Hint: O10Sr4Zr3 has an ML-estimated electron affinity of 0.67 eV.
The ML-estimated band gap E_g of In1.01Ag0.1Se2.9 is usually quoted as 0.04 eV.